Surrogate-model predictions

compound  method  remark  result
trigonal SiO₂(101̄0) on top of MgPSe₃(0001)  ML-estimated r²SCAN+rVV10  -  work of separation per unit area 0.8 J m⁻²
CaAg(001) on top of PbI₂(0001)  ML-estimated r²SCAN+rVV10  this method failed a lab check: work of separation  work of separation per unit area 0.7 J m⁻²
CuAl₂(101) on top of V₃Sb(100)  ML-estimated r²SCAN+rVV10  -  work of separation per unit area 3.7 J m⁻²
Pt(111) on top of V₆C₅(0001)  ML-estimated r²SCAN+rVV10  -  work of separation per unit area 5 J m⁻²
LaCuO₃(011̄2) on top of HfRu(110)  ML-estimated r²SCAN+rVV10  -  work of separation per unit area 6.4 J m⁻²
Ca₂Nb₂O₇(110) on top of CaZn₂As₂(0001)  ML-estimated r²SCAN+rVV10  -  work of separation per unit area 0.6 J m⁻²
CaMg₂Sb₂(0001) on top of BiSe₂(100)  ML-estimated r²SCAN+rVV10  -  work of separation per unit area 0.8 J m⁻²
LaOF(100) on top of CaZrO₃(100)  ML-estimated r²SCAN+rVV10  -  work of separation per unit area 1.5 J m⁻²
α-W(100) on top of In₄Te₃(010)  ML-estimated r²SCAN+rVV10  this method failed a lab check: work of separation  work of separation per unit area 1.6 J m⁻²
Ag(110) on top of Os(0001)  ML-estimated r²SCAN+rVV10  -  work of separation per unit area 3 J m⁻²
Nb₄AlC₃(0001) on top of BiInO₃(100)  ML-estimated r²SCAN+rVV10  this method failed a lab check: work of separation  work of separation per unit area 3.3 J m⁻²
Pt(001) on PtSi(011) (MnP structure)  ML-estimated r²SCAN+rVV10  this method has passed no lab check, and failed one on pairs that react  interface separation energy 4 J m⁻²
P4/mmm CoPt(101) on Pm-3n V3Si(100)  ML-estimated r²SCAN+rVV10  -  work of separation per unit area 4.7 J m⁻²
Fm-3m Rh(111) on P21/c MoO2(10-1)  ML-estimated r²SCAN+rVV10  -  work of separation per unit area 2.3 J m⁻²
P63/mmc PtSb(10-10) on Pnma NaMgF3(010)  ML-estimated r²SCAN+rVV10  this method failed a lab check: work of separation  work of separation per unit area 0.3 J m⁻²
AlN(101̄0) on top of CaGa₄O₇(100)  ML-estimated r²SCAN+rVV10  -  work of separation per unit area 3 J m⁻²